Estimates from a network trained on simulations for known or invented materials

| Crystal | Space group | Functional | Distance to the next conduction band [eV] |
|---|---|---|---|
| C<sub>4</sub>H<sub>5</sub>O | Pnma | ML-r²SCAN+rVV10 | 0.00 |
| Na<sub>3</sub>LuV<sub>2</sub>O<sub>8</sub> | P-3m1 | ML-r2SCAN | 0.04 |
| SrNi2TeO6 | P21/c | ML-r2SCAN | 0.35 |
| Na<sub>2</sub>BeSbH | P2<sub>1</sub>/m | ML-r²SCAN+rVV10 | 0.13 |